Estimated by a model fitted to DFT

crystal; system; functional; result
baddeleyite-type HfO2; Nb_Hf-Cr_i complex; estimated HSE06; binding energy (positive if they attract) (Nb_Hf(0) + Cr_i(0) → Nb_Hf–Cr_i(0)) 0.51 eV
silicon; nearest-neighbour configuration of one Co atom in an interstitial position and the S_Si substitutional defect; ML-HSE06; binding energy evaluated at the valence band's top -0.55 eV